Surrogate-model predictions

crystal & system & theory & result \\
\hline
ferroelectric orthorhombic HfO2 & first-neighbour pair formed by substitutional Si on the Hf site and P at a site normally held by O & surrogate HSE06 & charge-conserving binding energy for P_O(+1) + Si_Hf(0) → P_O–Si_Hf(+1) 2.1 eV \\
wurtzite AlN & Mn on the Al sublattice and substitutional C on the N site on neighbouring sites & ML-predicted HSE06 & energy released by the reaction C_N(0) + Mn_Al(0) → C_N–Mn_Al(0) 1.32 eV \\